{"formula": "Ca5Y15Sn10Pt16", "sg": "P4/mbm", "xc": "ML-r2SCAN", "bulk modulus [GPa]": 92}
{"formula": "Na6Au2Zn", "sg": "C2/m", "xc": "ML-r2SCAN", "bulk modulus [GPa]": 18.7}
{"formula": "Zn2NiAl3", "sg": "P63/mmc", "xc": "ML-r2SCAN", "bulk modulus [GPa]": 111}
{"formula": "NbMnLa", "sg": "P-62m", "xc": "ML-r2SCAN", "bulk modulus [GPa]": 64}